However they are worded, all statements below give machine-learned estimates of the named method's results, not calculations or measurements. Some random noise has been added.

ML-predicted HSE06 | the Cr<sub>Si</sub>-Mn<sub>Si</sub> associate in silicon-I | complex binding energy (neutral defects, positive if bound) | about 2.2 eV
As for a nearest-neighbor Feᵢ–Pdᵢ pair in B1 MgO, the binding energy for neutral pair from neutral constituents (positive if bound) with ML-predicted HSE06 comes out at about 3.1 eV.
If ML-predicted HSE06 is used for interstitial Hf next to interstitial Zr in diamond cubic Si (Fd-3m), the resulting binding energy (neutral pair from neutral constituents, positive = bound) is 1.37 eV.
Question: For the selenium-on-Si substitution at the boundary between Si(111) and a film of Pt (fcc) (remark: an idealized interface), what is the segregation energy (energy change on moving the dopant from inside the semiconductor to its most stable interface site) in ML-predicted r²SCAN? Answer: -1.6 eV.
The value we adopt for the ML-predicted HSE06 binding energy Eb for neutral pair from neutral constituents (positive if bound) of a Zr substitutional on Ge paired with the S interstitial (Zr_Ge–S_i) in zinc-blende SiGe (ordered alloy structure) is 2.2 eV.
